Output of a DFT surrogate for real and hypothetical materials (not calculations):

non-crystalline tantalum zinc silicon germanium oxide (Ta0.53Zn0.19Si0.15Ge0.13O2.075)
functional: ML-r²SCAN+rVV10
remark: a learned potential made the glass
E_form: -2.7 eV per atom

non-crystalline Ga-Zr-O (cation ratio Ga:Zr = 88:12)
functional: ML-r²SCAN+rVV10
remark: a learned potential made the glass
E_form: -2.2 eV per atom

amorphous Y57Zr26Ti9Lu8 oxide
functional: ML-r²SCAN+rVV10
remark: a learned potential made the glass
E_form: -3.8 eV per atom

amorphous In15Sn7Se58Ga20
functional: ML-r²SCAN+rVV10
remark: a learned potential made the glass
E_form: -0.5 eV per atom